Machine-learning estimates, not calculations

an YP(100)/NdOCl(001) stack was studied in ML-predicted r2SCAN+rVV10 (remark: this method failed a lab check: work of separation), where its work of separation equals 0.78 J/m2. Within ML-predicted r2SCAN+rVV10, a MnPd(001)/Sc₂C(0001) stack is found to have a work of separation of 2.98 J/m2. an Au(100)/B(112̄0) stack was studied in ML-predicted r2SCAN+rVV10 (remark: this method failed a lab check: work of separation), where its work of separation equals 2.59 J/m2. Within ML-predicted r2SCAN+rVV10, Cmcm TaB(010) on Pmn21 AgCd2GaS4(010) (remark: this method failed a lab check: work of separation) is found to have a work of separation of 2.49 J/m2. Im-3m V(110) on Cmcm AgCuS(010) was studied in ML-predicted r2SCAN+rVV10 (remark: this method failed a lab check: work of separation), where its work of separation equals 3.53 J/m2. a Fe₃Si(110)/GaP(110) stack was studied in ML-predicted r2SCAN+rVV10 (remark: this method failed a lab check: work of separation), where its work of separation equals 2.18 J/m2. Within ML-predicted r2SCAN+rVV10, a TmAu(100)/Cu₃NbS₄(110) stack (remark: this method failed a lab check: work of separation) is found to have a work of separation of 2.01 J/m2. a MnGa(001)/WSe₂(0001) stack was studied in ML-predicted r2SCAN+rVV10 (remark: this method failed a lab check: work of separation), where its work of separation equals 1.01 J/m2. an InGaP₂(100) [zincblende (110)]/tetragonal BaTiO₃(110) stack was studied in ML-predicted r2SCAN+rVV10, where its work of separation equals 1.23 J/m2. Within ML-predicted r2SCAN+rVV10, I4/mmm Ba2SnO4(001) on P63/mmc CuAlO2(10-10) is found to have a work of separation of 0.49 J/m2. a SiTe₂(0001)/MgCu₂(110) stack was studied in ML-predicted r2SCAN+rVV10, where its work of separation equals 1.71 J/m2. In(101) on CaCO3(10−14) (calcite structure) was studied in ML-predicted r2SCAN+rVV10 (remark: this method failed a lab check: a work of adhesion's change between two substrates), where its work of separation equals 0.4 J/m2.